Surrogate-model predictions

estimated HSE06 run on 4H-SiC [P63mc], B occupying one C site immediately neighbouring Sn at a site normally held by C finished: binding energy (Fermi level at mid-gap) = 0.12 eV
ML-predicted HSE06 run on zircon-type HfSiO4, substitutional Cd on the Hf site as a nearest neighbour of an extra F atom between lattice sites finished: complex binding energy with E_F at mid-gap = -0.66 eV
surrogate HSE06 run on α-Al2O3, interstitial C atom directly beside one Cr atom in an interstitial position (remark: shallow levels aren't counted) finished: transition level below conduction band (+6/+4) = 6.66 eV
ML-HSE06 run on CuAu-I ordered InGaAs2 [P-4m2], nearest-neighbor pair of a Nb atom occupying an In site and a Hf_Ga substitution, an ordered alloy finished: charge-conserving binding energy for Hf_Ga(+1) + Nb_In(+2) → Hf_Ga–Nb_In(+3) = -0.46 eV